Estimates, from a fitted model

# ML-estimated Debye temperature [kelvin]; ML-estimated volume per atom [Å³]; ML-estimated total thermal conductivity [W/(m K)]; ML-estimated heat of formation [eV/atom]; ML-estimated melting point T_m [K]
Sn2RhNiNb2 323 18.26 4.10 -0.42 1544
Sn0.95Si0.05 (I4_1/amd) 199 27.1 43.5 -0.02 500
Ga2Li 307 17.06 32.6 -0.25 747
SnCu2Tb 283 18.29 26.9 -0.48 1409
SnTlHo 184 25.9 15.1 -0.52 1309
Pd7Bi6Mg4 165 20.4 20.4 -0.47 1003
CrSiO3 584 10.88 4.89 -2.66 1737
Fe3Pb4O8F 271 13.95 2.40 -1.53 1297
Sc4.6Mg0.4Ga3 355 20.7 2.96 -0.60 1529
Ir2NbC2 336 11.72 19.6 -0.19 2010
InFeMn 295 15.81 7.4 -0.01 1218
Mo5P0.5B2.5 517 11.99 23.1 -0.39 2444
MgAg2GeTe4 170 30.7 0.77 -0.31 947
CrFeB4 864 7.72 22.4 -0.28 1910
Sr8Ga11.43Si34.57 384 20.2 11.8 -0.23 1065
Mg4PbS5 362 19.87 1.62 -1.41 1627
ErB2Ni3 (C2/m) 469 11.23 29.5 -0.52 1784
RuGd (Pm-3m) 235 20.4 32.0 -0.31 1695
HgAs0.8Sn1.2 149 25.9 9.0 -0.05 596
Mg3Sb0.7925P0.7Bi0.4975Te0.01 245 24.3 1.32 -0.56 1292
Al0.98Ga0.014Na1.16Si0.84 357 22.7 2.55 -0.14 950
Cd2Si (Fm-3m) 271 21.9 10.5 0.03 859
Ge2CaAs2 (P42mc) 301 22.6 3.01 -0.50 1182
Pd3Sb7 226 23.1 12.7 -0.35 963